| compound | symmetry | method | electronic part of the relative permittivity (ε_el) |
|---|---|---|---|
| BeO3Sn | R-3c | ML-DFT-r2SCAN | 3.73 |